Estimates from a network trained on simulations for known or invented materials.

When a BeS(110) (F-43m)/ScCl<sub>3</sub>(0001) (R-3) junction is calculated with ML-r²SCAN+rVV10 (remark: this method failed a lab check), the work of separation is 0.2 J m⁻². When a Si<sub>2</sub>CN<sub>4</sub>(100) (Aea2)/Sr<sub>2</sub>SnS<sub>4</sub>(100) (Ama2) junction, coincidence cell 2 is calculated with ML-r²SCAN+rVV10 (remark: this method failed a lab check), the work of separation is 0.8 J m⁻². We ran ML-r²SCAN+rVV10 on a VP(10-10) (P6<sub>3</sub>/mmc)/MgBr<sub>2</sub>(0001) (P-3m1) junction (remark: this method failed a lab check) and found that its work of separation is 0.2 J m⁻². When a K<sub>2</sub>O(110) (Fm-3m)/CdP<sub>2</sub>(010) (Pna2<sub>1</sub>) junction is calculated with ML-r²SCAN+rVV10 (remark: this method failed a lab check), the work of separation is 1.1 J m⁻². When Pm-3m ErMg(100) on R3m GeTe(11-20) is calculated with ML-r²SCAN+rVV10 (remark: this method failed a lab check), the work of separation is 3.0 J m⁻². When a La<sub>2</sub>GeI<sub>2</sub>(0001) (R-3m)/Nb<sub>2</sub>C(100) (Pnma) junction is calculated with ML-r²SCAN+rVV10 (remark: this method failed a lab check), the work of separation is 1.1 J m⁻². We ran ML-r²SCAN+rVV10 on a TaSi<sub>2</sub>(0001) (P6<sub>4</sub>22)/MoC(10-11) (P-6m2) junction (remark: this method failed a lab check) and found that its work of separation is 4.5 J m⁻². We ran ML-r²SCAN+rVV10 on a BP(100) (F-43m)/InP(110) (F-43m) junction (remark: this method failed a lab check) and found that its work of separation is 1.8 J m⁻². We ran ML-r²SCAN+rVV10 on a Pt(100) (Fm-3m)/CsAgO(110) (I4/m) junction, coincidence cell 2 (remark: this method failed a lab check) and found that its work of separation is 1.0 J m⁻². When Pm-3m ZrRh3(110) on P63/mcm Hf5Ge3(10-10) is calculated with ML-r²SCAN+rVV10 (remark: this method failed a lab check), the work of separation is 5.3 J m⁻². We ran ML-r²SCAN+rVV10 on a TaSb<sub>2</sub>(20-1) (C2/m)/Co<sub>2</sub>B(110) (I4/mcm) junction (remark: this method failed a lab check) and found that its work of separation is 2.9 J m⁻². When Cmc21 MoP2(021) on I4/m Nb5Te4(110) is calculated with ML-r²SCAN+rVV10 (remark: this method failed a lab check), the work of separation is 1.1 J m⁻². When Pmmn CuTe(001) on F-43m NiMnSb(111) is calculated with ML-r²SCAN+rVV10 (remark: this method failed a lab check), the work of separation is 1.3 J m⁻². We ran ML-r²SCAN+rVV10 on a Mo<sub>3</sub>Ge(100) (Pm-3n)/Te(10-10) (P3<sub>1</sub>21) junction (remark: this method failed a lab check) and found that its work of separation is 2.6 J m⁻². When a HfN(100) (Fm-3m)/Co<sub>2</sub>FeAl(100) (Fm-3m) junction is calculated with ML-r²SCAN+rVV10 (remark: this method failed a lab check), the work of separation is 4.2 J m⁻². We ran ML-r²SCAN+rVV10 on a Mo(110) (Im-3m)/GeTe(111) (Fm-3m) junction (remark: this method failed a lab check) and found that its work of separation is 2.5 J m⁻².